Estimates, from a fitted model

# ML-estimated fundamental gap [electron volts]; ML-estimated formation enthalpy [eV/atom]; ML-estimated highest zone-center phonon frequency [cm-1]
Sn3MoO6: 2.30 -1.70 830
MnO0.2C1.8S2N2: 3.94 -0.09 2100
Si0.99Al0.01: 1.14 -0.05 520
Yb0.8CeGa0.2S3: 1.48 -2.19 330
Na7NbN3.8O0.2: 2.20 -0.55 700
Pr0.94Gd0.06P5: 0.66 -0.66 500
TlBi0.3Sb0.7Te2: 0.15 -0.23 120
CuGaSnO4: 2.12 -1.72 730
ZrNbN3: 1.55 -1.39 770
B0.1Cu0.9I: 2.63 -0.28 430
K4Si19Ag4: 1.14 -0.08 470
Sr3GdInO6: 4.19 -3.01 610
CuGa0.14In0.86Se2 (No. 122): 1.07 -0.52 230
HoSH: 2.57 -1.71 900
Zn3N1.9O0.1 (No. 206): 1.40 -0.13 630
Ba2B2Te5 (No. 46): 1.69 -0.80 750